Surrogate-model predictions

| Crystal | Functional | Remark | Result |
|---|---|---|---|
| TaMoN (001) [P4/nmm] covered by Nb₅Te₄ (100) [I4/m] | estimated r2SCAN+rVV10 | - | work of interfacial separation 0.6 J m⁻² |
| Ga (010) coating on TiN (001) | estimated r2SCAN+rVV10 | this method has passed no lab check, and failed one on pairs that react | work of separation (WoS) 1.2 J m⁻² |
| Ga (010) coating on TiC (001) | estimated r2SCAN+rVV10 | this method has passed no lab check, and failed one on pairs that react | work of separation (WoS) 1.8 J m⁻² |
| Pbcn W2C(111) on Fm-3m TaC(100) | estimated r2SCAN+rVV10 | - | work of interfacial separation 3.6 J m⁻² |
| BaTiO₃ (112̄0) [R3m] covered by AlInAs₂ (001) [P4̄m2] [zincblende (100)] | estimated r2SCAN+rVV10 | - | work of interfacial separation 0.8 J m⁻² |
| BaTiO₃ (100) [P4mm] covered by BaNbO₃ (100) [Pm3̄m] | estimated r2SCAN+rVV10 | this method failed a lab check: work of separation | work of interfacial separation 3.1 J m⁻² |
| BN (110) [F4̄3m] covered by Ni₂Si (101) [Pnma] | estimated r2SCAN+rVV10 | this method failed a lab check: work of separation | work of interfacial separation 1.7 J m⁻² |
| RbBr (110) [Fm3̄m] covered by BaMoO₃ (110) [Pm3̄m] | estimated r2SCAN+rVV10 | this method failed a lab check: work of separation | work of interfacial separation 0.7 J m⁻² |
| TeO₂ (101) [P4₁2₁2] covered by Ag₃Sn (001) [Pmmn] | estimated r2SCAN+rVV10 | this method failed a lab check: work of separation | work of interfacial separation 0.5 J m⁻² |
| NiSi₂ (111) [Fm3̄m] covered by TiW (100) [Fd3̄m] [bcc (100)] | estimated r2SCAN+rVV10 | - | work of interfacial separation 4.2 J m⁻² |
| LuN (100) [Fm3̄m] covered by Ba₂HfS₄ (001) [I4/mmm] | estimated r2SCAN+rVV10 | - | work of interfacial separation 0.6 J m⁻² |
| Ni₃N (0001) [P6₃22] covered by TaO₂ (100) [P4₂/mnm] | estimated r2SCAN+rVV10 | - | work of interfacial separation 2.1 J m⁻² |
| Mo₂B (101) [I4/mcm] covered by HfSiS (001) [P4/nmm] | estimated r2SCAN+rVV10 | - | work of interfacial separation 2.3 J m⁻² |
| Pm-3m LaSn3(100) on Pm-3m ScPt(110) | estimated r2SCAN+rVV10 | - | work of interfacial separation 1.9 J m⁻² |
| CuAu (101) coating on Pb-terminated PbTiO₃ (100) | estimated r2SCAN+rVV10 | this method failed a lab check: a work of adhesion's change between two substrates | work of separation (WoS) 0.7 J m⁻² |
| Pm-3m TmAu(110) on P213 PdGa(110) | estimated r2SCAN+rVV10 | - | work of interfacial separation 2.9 J m⁻² |